Surrogate-model predictions

Q: What does ML-predicted hybrid DFT (HSE06) give for Cl at an interstitial site adjacent to Cl at an interstitial site in 4H-SiC (remark: shallow levels aren't counted)?
A: The (0/-2) defect level above the top of the valence band is 2.94 eV.

Q: What does ML-predicted hybrid DFT (HSE06) give for an As-for-O substitution adjacent to C at an interstitial site in rhombohedral AlLaO3 (R-3c) (remark: shallow levels aren't counted)?
A: The (+1/0) defect level above the top of the valence band is 2.85 eV.